Calculated results with some random noise added

The B_Al substitutional defect immediately neighbouring one S atom in place of a host N atom in wurtzite AlN was studied in approximate HSE06, where its binding energy (positive if they attract) (Fermi level at the valence band's top) equals 0.38 eV.
Within approximate HSE06, the first-neighbour pair formed by a single Zr atom replacing Hf and one Si atom in place of a host Hf atom in monoclinic HfO2 (P21/c) is found to have an energy lowering upon pairing, Si_Hf(+1) + Zr_Hf(0) → Si_Hf–Zr_Hf(+1) of 0.3 eV.